Properties predicted by machine learning for real and hypothetical materials (not simulated directly)

trigonal rubidium lithium bromide (RbLi2Br3) in P321, no. 150
functional: ML-r2SCAN+rVV10
effective mass of electrons: 0.40 m_0

Al3Si2C2N3 in R3m, (11-20) surface
functional: ML-r2SCAN
ionization potential (IP): 4.88 eV

TiSeS in P21/m
functional: ML-r2SCAN+D4
B0: 33.8 GPa

ScCl3(0001) (R-3) on top of Nd2O2Se(0001) (P-3m1)
functional: ML-r2SCAN+rVV10 with HSE06 band edges
remark: 4f levels left out
valence band offset (ScCl3 relative to Nd2O2Se): -4.11 eV

orthorhombic SrB4O7 in Pmn21, no. 31
functional: ML-r2SCAN
remark: without LO-TO splitting
ω_max(Γ): 1316 1/cm

monolayer phosphorene on Td-MoTe2
functional: ML-r2SCAN+rVV10
work of separation without relaxation: 0.30 J/m²

rhombohedral magnesium cobalt titanium oxide (MgCo3Ti4O12) in R3, no. 146
functional: ML-r2SCAN+U, with HSE06's ε∞
εs: 30.4

La4Rh3Cu in C2/m, (10-1) surface
functional: ML-RPBE
RPBE ΔE_ads(*H): -0.52 eV

(110)-oriented tetragonal In2GeSe surface in I-42d, no. 122, from the bulk band edges
functional: ML-r2SCAN+rVV10
ionization potential (IP): 5.01 eV

amorphous 50.8Ta2O5–41.3TiO2–7.9Nb2O5 (mol%)
functional: ML-r2SCAN+rVV10
remark: a learned potential made the glass
mass density ρm: 6.46 g/cm3

LaTa2Ru3 in P4/mmm
functional: ML-r2SCAN
unscreened plasma frequency: 3.60 eV

InAs/Al0.1875Ga0.8125As0.75P0.25 on GaAs(001)
functional: ML-HSE06 with spin–orbit coupling
remark: this method failed a lab check
conduction band offset (Al0.1875Ga0.8125As0.75P0.25 relative to InAs): 0.85 eV